SrZrO3/Ag0.5K0.5NbO3 heterojunction, strained to GdScO3 (001) by an ML model of a dielectric-dependent hybrid+SOC (remark: this method failed a lab check) => conduction band offset Ec(K0.5Ag0.5NbO3) − Ec(SrZrO3) -2.4 eV
Y0.5Bi0.5Ga0.25Lu0.75O3/AgNb0.75Ta0.25O3 heterojunction, strained to Ba0.5Pb0.5SnO3 (001) by an ML model of a dielectric-dependent hybrid+SOC (remark: this method failed a lab check) => conduction band offset Ec(AgTa0.25Nb0.75O3) − Ec(Y0.5Bi0.5Ga0.25Lu0.75O3) -1.9 eV